These calculated values have been blurred a little, so none is exact

Task: estimate the approximate HSE06 result for the Al-H pair (Al_Hf–H_i) in m-HfO2.
Answer: binding energy (positive if they attract) (Al_Hf(-1) + H_i(+1) → Al_Hf–H_i(0)) 0.84 eV

Task: estimate the approximate HSE06 result for the Ga-H pair (Ga_Zn–H_i) in wurtzite ZnO (space group P6_3mc).
Answer: binding energy (positive if they attract) (between neutral defects) -0.83 eV

Task: estimate the approximate HSE06 result for S on As's site next to S on As's site in zinc-blende GaAs (space group F-43m).
Answer: binding energy (positive if they attract) (Fermi level at the valence band's top) -0.12 eV

Q: What does approximate HSE06 give for the La-Sr pair (La_Zr–Sr_Hf) in HfZrO4 (space group Pc) (long-range-ordered alloy)?
A: The binding energy (positive if they attract) (La_Zr(0) + Sr_Hf(0) → La_Zr–Sr_Hf(0)) is 0.14 eV.

Task: estimate the approximate HSE06 result for Ca on Al's site next to Ti on Al's site in alpha-Al2O3 (space group R-3c).
Answer: binding energy (positive if they attract) (Ca_Al(0) + Ti_Al(+1) → Ca_Al–Ti_Al(+1)) 0.01 eV

Task: estimate the approximate HSE06 result for Al on Si's site next to La on Zr's site in ZrSiO4 (space group I41/amd).
Answer: binding energy (positive if they attract) (Al_Si(-1) + La_Zr(-1) → Al_Si–La_Zr(-2)) -0.45 eV

Q: What does approximate HSE06 give for C on O's site next to Hf on In's site in bixbyite In2O3 (space group Ia-3) (remark: C_O–Hf_In(+2) has rearranged away from the named sites)?
A: The binding energy (positive if they attract) (C_O(+2) + Hf_In(+1) + e⁻ → C_O–Hf_In(+2)) is -0.39 eV.

Task: estimate the approximate HSE06 result for the F-P pair (F_C–P_Si) in 4H-SiC.
Answer: binding energy (positive if they attract) (F_C(0) + P_Si(+1) → F_C–P_Si(+1)) 1.09 eV

Q: What does approximate HSE06 give for the Mo-H pair (Mo_W–H_i) in tungstenite (WS2) (space group P6_3/mmc)?
A: The binding energy (positive if they attract) (Mo_W(0) + H_i(-1) → Mo_W–H_i(-1)) is 0.19 eV.

Task: estimate the approximate HSE06 result for Sb on Ge's site next to Si on Ge's site in diamond-cubic Ge (space group Fd-3m).
Answer: binding energy (positive if they attract) (Sb_Ge(+1) + Si_Ge(0) → Sb_Ge–Si_Ge(+1)) 0.4 eV

Task: estimate the approximate HSE06 result for the P-vacancy pair (P_Ge–Va_Ge) in α-quartz GeO2 (space group P3_121) (remark: the host may rearrange around P_Ge–v_Ge(0); P_Ge–v_Ge can rearrange into a lower defect; v_Ge can rearrange into a lower defect).
Answer: binding energy (positive if they attract) (between neutral defects) 4.06 eV

Q: What does approximate HSE06 give for the N-N pair (N_O–N_O) in bixbyite Y2O3?
A: The binding energy (positive if they attract) (N_O(0) + N_O(+1) → N_O–N_O(+1)) is 3.3 eV.

Q: What does approximate HSE06 give for the P-vacancy pair (P_Te–Va_Cd) in zinc-blende CdTe (remark: the host may rearrange around P_Te–v_Cd(-1); P_Te–v_Cd can rearrange into a lower defect)?
A: The binding energy (positive if they attract) (P_Te(-1) + v_Cd(0) → P_Te–v_Cd(-1)) is 0.47 eV.

Q: What does approximate HSE06 give for the Li-vacancy pair (Li_Al–Va_N) in 2H-AlN?
A: The binding energy (positive if they attract) (Li_Al(-1) + v_N(+1) → Li_Al–v_N(0)) is 2.75 eV.

Task: estimate the approximate HSE06 result for the Mg-vacancy pair (Mg_Ti–Va_Sr) in tetragonal SrTiO3 (remark: sensitive to the host's soft mode; the perfect host can distort, which the reference lacks; the host may rearrange around Mg_Ti–v_Sr(0); the host may rearrange around Mg_Ti(0); the host may rearrange around v_Sr(0)).
Answer: binding energy (positive if they attract) (between neutral defects) 0.53 eV

Q: What does approximate HSE06 give for the Al-Sb pair (Al_Si–Sb_Si) in diamond cubic Si (space group Fd-3m)?
A: The binding energy (positive if they attract) (Al_Si(-1) + Sb_Si(+1) → Al_Si–Sb_Si(0)) is 0.89 eV.

Task: estimate the approximate HSE06 result for the C-Ga pair (C_N–Ga_i) in wurtzite GaN.
Answer: binding energy (positive if they attract) (C_N(-1) + Ga_i(+1) → C_N–Ga_i(0)) 1.76 eV

Q: What does approximate HSE06 give for the Si-vacancy pair (Si_Ga–Va_Ga) in InGaZnO4 (space group P2/m) (long-range-ordered alloy) (remark: Si_Ga–v_Ga can rearrange into a lower defect; v_Ga can rearrange into a lower defect)?
A: The binding energy (positive if they attract) (Si_Ga(+1) + v_Ga(-3) → Si_Ga–v_Ga(-2)) is 1.64 eV.

Q: What does approximate HSE06 give for the B-vacancy pair (B_Si–Va_O) in zircon-type HfSiO4?
A: The binding energy (positive if they attract) (B_Si(-1) + v_O(0) → B_Si–v_O(-1)) is -0.19 eV.

Q: What does approximate HSE06 give for the Ga-Si pair (Ga_Sb–Si_Sb) in cubic GaSb (remark: Ga_Sb(0) may not be converged)?
A: The binding energy (positive if they attract) (between neutral defects) is 0.02 eV.

Q: What does approximate HSE06 give for F on O's site next to Mg on Zr's site in monoclinic ZrO2 (space group P21/c)?
A: The binding energy (positive if they attract) (between neutral defects) is 3.7 eV.

Q: What does approximate HSE06 give for the Sr-vacancy pair (Sr_La–Va_La) in rhombohedral LaAlO3 (space group R-3c)?
A: The binding energy (positive if they attract) (Sr_La(-1) + v_La(-3) → Sr_La–v_La(-4)) is -0.56 eV.

Task: estimate the approximate HSE06 result for the Li-Si pair (Li_Ga–Si_Ga) in beta-Ga2O3.
Answer: binding energy (positive if they attract) (Li_Ga(0) + Si_Ga(+1) → Li_Ga–Si_Ga(+1)) 0.93 eV

Task: estimate the approximate HSE06 result for N on O's site next to interstitial H in hexagonal La2O3 (space group P-3m1).
Answer: binding energy (positive if they attract) (Fermi level at the conduction band's bottom) 0.17 eV

Task: estimate the approximate HSE06 result for the Ag-vacancy pair (Ag_Zn–Va_S) in cubic ZnS.
Answer: binding energy (positive if they attract) (Fermi level at the conduction band's bottom) 0.94 eV

Task: estimate the approximate HSE06 result for P on C's site next to interstitial C in C (space group Fd-3m) (remark: P_C–C_i(+1) is lower with its parts further apart).
Answer: binding energy (positive if they attract) (P_C(+1) + C_i(0) → P_C–C_i(+1)) 0.75 eV

Task: estimate the approximate HSE06 result for a selenium divacancy (Va_Se–Va_Se) in 2H-WSe2.
Answer: binding energy (positive if they attract) (Fermi level at mid-gap) 0.5 eV

Q: What does approximate HSE06 give for a vacancy of B next to a vacancy of N in h-BN (space group P63/mmc) (remark: v_B can rearrange into a lower defect)?
A: The binding energy (positive if they attract) (v_B(-1) + v_N(0) → v_B–v_N(-1)) is 6.25 eV.

Task: estimate the approximate HSE06 result for Ta on Sn's site next to a vacancy of Sn in rutile SnO2 (space group P42/mnm) (remark: Ta_Sn–v_Sn can rearrange into a lower defect; v_Sn can rearrange into a lower defect).
Answer: binding energy (positive if they attract) (Ta_Sn(+1) + v_Sn(-3) → Ta_Sn–v_Sn(-2)) 2.93 eV

Q: What does approximate HSE06 give for F on S's site next to Ti on Mo's site in 2H-MoS2 (space group P63/mmc)?
A: The binding energy (positive if they attract) (F_S(+1) + Ti_Mo(-1) → F_S–Ti_Mo(0)) is 1.47 eV.

Q: What does approximate HSE06 give for Si on As's site next to Si on B's site in cubic BAs (space group F-43m)?
A: The binding energy (positive if they attract) (Si_As(-1) + Si_B(+1) → Si_As–Si_B(0)) is 0.51 eV.